Neural-network predictions for real and hypothetical materials (not calculations).

Ba2Pd [#166] by ML-r²SCAN -> imaginary dielectric function ε2(633 nm) 8.4
CrFeO [#166] by ML-r²SCAN -> intensity reflection coefficient at 650 nm 47.4 %
Y4Al2Ni2SnGe [C2/c] by ML-r²SCAN -> ρλ product along the best axis 20.3 ×10⁻¹⁶ Ω m²
Si0.90625Sn0.09375/Zn0.75Mg0.25Se interface, (110) orientation, at the in-plane lattice constant of Si by ML-HSE06 + spin-orbit coupling -> estimated band gap Eg of Zn0.75Mg0.25Se 1.91 eV
Ag5AuGa4 [C2/m] by ML-r²SCAN -> hyperbolic spectral bandwidth Δ(ħω) 0.000 eV
Au2Hf3Ir [#227] by ML-r²SCAN -> longitudinal speed of sound 3.72 km s⁻¹
In0.5Ga0.5As/Al0.6875Ga0.3125As0.75Sb0.25 interface, (110) orientation, at the in-plane lattice constant of GaSb by ML-HSE06 + spin-orbit coupling -> estimated band gap Eg of Al0.6875Ga0.3125As0.75Sb0.25 0.81 eV
Na4O12Pt3Zr2 [#167] by ML-r²SCAN -> cohesive energy per atom 5.01 eV/atom
GdIrSi [#62] by ML-r²SCAN -> imaginary dielectric function ε2(633 nm) 14.5
BGeY3 [#221] by ML-r²SCAN -> spectral position of the reflectivity minimum 482 nm
Y3Sc3Ge4Au6 [C2/m] by ML-r²SCAN -> D(EF) 0.310 per eV per atom
BBa2SbTe5 [#36] by ML-r²SCAN+rVV10 shifted to the HSE06 gap -> refractive index for 589 nm light polarised parallel to the c-axis 3.96
In3Pr3S8Ti [#166] by ML-r²SCAN+rVV10 -> vibrational free energy F_vib at T = 298 K -35 meV atom⁻¹
F4Ir4Mg3Si7Y3 [#139] by ML-r²SCAN -> density ρ 6.82 g/cm^3
F2MnO8V [#18] by ML-r²SCAN+U+rVV10 -> electron density-of-states effective mass 7.2 m_0
Bi2Cs4Mg [#14] by ML-r²SCAN -> r2SCAN-calculated gap in the absence of spin-orbit effects 0.72 eV
GeSnZn6 [#139] by ML-r²SCAN -> imaginary part of the interband dielectric function at 1.5 eV 36.3
Y2Cu3AuSn4 [P-4m2] by ML-r²SCAN -> plasma frequency along the direction where it is lowest 3.69 eV
CaO10P2Ti2 [#43] by ML-r²SCAN shifted to the HSE06 gap -> refractive index at 589 nm 1.95
Fe2OSr4 [#107] by ML-r²SCAN+rVV10 -> vibrational free energy F_vib at T = 298 K -41 meV atom⁻¹
As2Cd2CuO8 [#2] by ML-r²SCAN -> vibrational free energy F_vib at T = 50 K 67.9 meV atom⁻¹
Co3F4Mg3O4 [#14] by ML-r²SCAN shifted to the HSE06 gap -> estimated onset energy in excess of the band gap Eg 0.278 eV
Ca10Ir5Ni12Pd15Ti8 [#115] by ML-r²SCAN -> θ_Debye 330 K
V2Au9Zn [Cm] by ML-r²SCAN -> imaginary part of the interband dielectric function at 1.25 eV 37.4